| crystal | space group | system | method | remark | result |
|---|---|---|---|---|---|
| orthorhombic TiHfTeO₆ | P2₁2₁2 | interstitial O (Oᵢ) | ML-r2SCAN+rVV10 with HSE06 band edges | further charges may be stable | (+/0) defect level above the top of the valence band 1.00 eV |
| orthorhombic NiSeO₃ | Pnma | - | ML-DFT (r2SCAN) | - | electronic dielectric constant 4.73 |
| orthorhombic Zn₂SrO₃ | Pmc2₁ | - | ML-DFT (r2SCAN) | - | formation energy from the elements -2.06 eV per atom |
| Mn₂SiSe₄ olivine | - | (100) face | ML-DFT (r2SCAN) | - | ionization potential (IP) 5.57 eV |
| triclinic Pd(PO₄)(OH) | P-1 | Co substitutional on H (CoH) | ML-r2SCAN with HSE06 band edges | further charges may be stable | (+/0) defect level above the top of the valence band 1.33 eV |
| CaK2 | Fd-3m | (311) surface | ML-RPBE | - | E_surf 0.10 J/m^2 |
| cubic Nd₃V | Pm-3m | - | ML-DFT (PBEsol) | - | elastic shear modulus 19.4 GPa |
| orthorhombic Mg₂HgS₃ | Fdd2 | Li substitutional on Mg (LiMg), in the growth that favours it most | ML-r2SCAN with HSE06 band edges | further charges may be stable | defect formation enthalpy with the Fermi energy at midgap 0.35 eV |
| monoclinic Mg₂InVO₆ | P2₁/c | - | ML-r2SCAN+U and HSE06 | - | static dielectric constant κ 49.2 |
| Yb on diamond(111) | - | - | ML-r2SCAN with HSE06 band edges | this method failed a lab check | n-SBH 4.05 eV |
| Ti2Ta4Nb | P-1 | - | ML-DFT (r2SCAN) | - | estimated band gap Eg 0.00 eV |
| Te₇₈Ge₂₂ glass | - | - | an ML model of a learned potential | - | volumetric mass density 5.37 g cm⁻³ |
| Bi₂O₃-SiO₂ glass (39.9 mol% Bi₂O₃, balance SiO₂) | - | - | ML-r2SCAN+rVV10 | a learned potential made the glass | modulus of elasticity in tension 55 GPa |
| rhombohedral Ca₃In(BO₃)₃ | R-3 | - | ML-hybrid DFT (HSE06) | - | estimated band gap Eg 5.77 eV |
| monoclinic Mg₅Mn₆Zn₉Te₂₀ | Cm | Sb substitutional on Te (SbTe), in the growth that favours it most | ML-r2SCAN+rVV10 with HSE06 band edges | further charges may be stable | defect formation enthalpy with the Fermi energy at midgap 0.61 eV |
| In₂O₃-Al₂O₃-Ga₂O₃-ZnO glass (36.8 mol% Al₂O₃, 11.3 mol% Ga₂O₃ and 11.3 mol% ZnO, balance In₂O₃) | - | - | ML-r2SCAN with HSE06's shift | a learned potential made the glass; this method failed a lab check | estimated Eg (Tauc) 2.97 eV |